Predictions of a model fitted to DFT (not simulated directly).

compound; space group; system; theory; remark; result
SmRh(100) [Pm-3m]/GeSe(100) [Pnma], fit 3; -; -; ML-r2SCAN+rVV10 with HSE06 band edges; "this method failed a lab check; 4f levels left out"; p-type SBH 0.92 eV
Ca3La2Si3Ag2Ir; Cmce; -; ML-r2SCAN; -; visible transmittance T_vis at a film thickness of 10 nm 32.3 %
Fr2F3; Fmmm; (110) surface, from the bulk band edges; ML-HSE06; -; CBM depth below vacuum 3.56 eV
Mn12H16MoO7Bi; P-1, #2; -; ML-r2SCAN with spin–orbit coupling; -; r2SCAN band gap with spin-orbit coupling 1.00 eV